Estimated by a model fitted to DFT

1. 4H-SiC in P63mc, Be at a site normally held by Si in the first coordination shell of one Bi atom in place of a host Si atom: estimated HSE06 binding energy (positive if they attract) (Fermi level at the valence band's top) 0.44 eV
2. bulk 2H-MoS2, empty S lattice site directly beside the As-on-S substitution: estimated HSE06 binding energy (positive if they attract) (Fermi level at the conduction band's bottom) -0.07 eV
3. cubic In2O3, missing O atom beside P on the In site: estimated HSE06 binding energy (Fermi level at the conduction band's bottom) 1.11 eV
4. α-Al2O3, Sn_Al substitution beside substitutional Sn on the Al sublattice: ML-HSE06 binding energy (Fermi level at the conduction band's bottom) 0.12 eV
5. α-quartz SiO2, first-neighbour pair formed by a single As atom replacing Si and the Cu-on-Si substitution: ML-HSE06 binding energy (positive if they attract) (As_Si(-1) + Cu_Si(-3) → As_Si–Cu_Si(-4)) -1.32 eV
6. beta-Si3N4 in P63/m, substitutional Sr on the Si sublattice beside Mn in place of one Si atom: ML-HSE06 binding energy (positive if they attract) (Mn_Si(+1) + Sr_Si(+1) → Mn_Si–Sr_Si(+2)) 0.34 eV
7. ZnTe in F-43m, one Mg atom in place of a host Zn atom with C on the Te sublattice as its nearest neighbour: surrogate HSE06 fixed-charge binding energy for C_Te(0) + Mg_Zn(0) → C_Te–Mg_Zn(0) 0.45 eV
8. monoclinic HfO2, beryllium substituting for hafnium next to a F_i interstitial: ML-estimated HSE06 binding energy (attraction positive) for Be_Hf(0) + F_i(-1) → Be_Hf–F_i(-1) 1.98 eV
9. 2H-AlN, nearest-neighbour configuration of substitutional Cl on the N site and Cl at a site normally held by N: ML-HSE06 pair binding energy for a Fermi level at mid-gap -1.63 eV
10. diamond (C), As on C's site next to F on C's site: estimated HSE06 binding energy (positive if they attract) (Fermi level at the conduction band's bottom) 5.88 eV
11. rutile GeO2, C-on-O substitution paired with K at a site normally held by Ge at nearest-neighbour distance: estimated HSE06 charge-conserving binding energy for C_O(0) + K_Ge(-3) → C_O–K_Ge(-3) 0.33 eV
12. ZB InP, tantalum substituting for indium next to an iron interstitial: ML-HSE06 binding energy, neutral complex from neutral partners 0.39 eV
13. monoclinic ZrO2, K in place of one Zr atom next to a P atom occupying a Zr site: estimated HSE06 binding energy (positive if they attract) (K_Zr(+1) + P_Zr(+1) → K_Zr–P_Zr(+2)) 1.36 eV
14. β-Ga2O3 in C2/m, Ga vacancy with Mo occupying one Ga site as its nearest neighbour: ML-HSE06 binding energy with the Fermi level at the conduction band's bottom 0.49 eV
15. zinc-blende GaSb in F-43m, Ge_Ga substitutional defect paired with the Mn interstitial at nearest-neighbour distance: ML-HSE06 binding energy (positive if they attract) (Ge_Ga(+1) + Mn_i(0) → Ge_Ga–Mn_i(+1)) 0.08 eV
16. wurtzite ZnO, Y at a Zn site next to a Cr atom at an interstitial site: ML-estimated HSE06 neutral complex dissociation energy 0.2 eV
17. sinoite (Si2N2O), F substituting for N as a nearest neighbour of interstitial Co: ML-predicted HSE06 energy gain upon F_N(0) + Co_i(+1) → F_N–Co_i(+1) 0.87 eV
18. wurtzite GaN in P63mc, nearest-neighbour pair of the Al-on-Ga substitution and Ba on the Ga sublattice: estimated HSE06 energy gain upon Al_Ga(0) + Ba_Ga(+1) → Al_Ga–Ba_Ga(+1) 0.22 eV
19. zinc-blende ZnS in F-43m, Y on the Zn sublattice paired with Ag substituting for Zn at nearest-neighbour distance: estimated HSE06 energy lowering upon pairing, Ag_Zn(-1) + Y_Zn(+1) → Ag_Zn–Y_Zn(0) 0.5 eV
20. cubic Y2O3, B on Y's site next to Be on Y's site: ML-predicted HSE06 defect-pair binding energy for B_Y(0) + Be_Y(-1) → B_Y–Be_Y(-1) 0.52 eV
21. fluorite CeO2, complex of substitutional La on the Ce sublattice and a N interstitial: surrogate HSE06 charge-conserving binding energy for La_Ce(-1) + N_i(+1) → La_Ce–N_i(0) 0.6 eV
22. crystalline InGaZnO4, with Ga and Zn ordered in rows, Br_O-Mg_Ga pair: surrogate HSE06 neutral binding energy 3.2 eV
23. HfZrO4 in Pc, N_i defect in the first coordination shell of a single Cd atom replacing Hf, an ordered alloy: ML-predicted HSE06 binding energy (positive if they attract) (Cd_Hf(-2) + N_i(-1) → Cd_Hf–N_i(-3)) -0.08 eV
24. diamond cubic Si, nearest-neighbor pair of interstitial N and interstitial Cr: ML-estimated HSE06 binding energy with pair and constituents neutral 2.17 eV